Rough figures, taken from calculations and perturbed at random.

Within the approximate r²SCAN+rVV10 with HSE06 band edges approximation, the valence-band offset (TlInS2 minus InSe) for a TlInS2(0001) [P63/mmc]/InSe(0001) [R3m] heterostructure takes the value about 1.24 eV.
For reference, the approximate r²SCAN+rVV10 with HSE06 band edges valence-band offset (KrF2 minus Ta3N5) for a KrF2(101) [I4/mmm]/Ta3N5(023) [Cmcm] heterostructure is about -1.86 eV.
Property: valence-band offset (GaN minus BaAgP); system: a GaN(100) [F-43m]/BaAgP(10-10) [P63/mmc] heterostructure; approximate r²SCAN+rVV10 with HSE06 band edges value: about -1.87 eV.
The approximate r²SCAN+rVV10 with HSE06 band edges value of the valence-band offset (GdNbO4 minus ZrSiO4) for a GdNbO4(010) [C2/c]/ZrSiO4(110) [I41/amd] heterostructure (remark: 4f levels left out) is 0.1 eV.
System: a Bi2Se3(0001) [R-3m]/Ba2ZrS4(001) [I4/mmm] heterostructure; functional: approximate r²SCAN+rVV10 with HSE06 band edges; valence-band offset (Bi2Se3 minus Ba2ZrS4): -0.12 eV.
Evaluating the valence-band offset (HfO2 minus HfZrO4) for Pbca HfO2(010) on P21 HfZrO4(001) [ferroelectric hafnia (100)] with approximate r²SCAN+rVV10 with HSE06 band edges gives about -0.26 eV.
The table lists the approximate r²SCAN+rVV10 with HSE06 band edges valence-band offset (Cu2CdGeTe4 minus SrCl2) for I-42m Cu2CdGeTe4(110) on Fm-3m SrCl2(110) as 3.13 eV.
Entry for a SiC2N4(110) [Pn-3m]/AlP(110) [F-43m] heterostructure: approximate r²SCAN+rVV10 with HSE06 band edges valence-band offset (SiC2N4 minus AlP) = about -0.65 eV.
